Machine-learning estimates, not calculations

| Crystal | Theory | Remark | Interfacial work of separation [J/m^2] |
|---|---|---|---|
| Ca(001) bonded to MgB₂(101̄1) | surrogate r2SCAN+rVV10 | this method has passed no lab check, and failed one on pairs that react | 1.71 |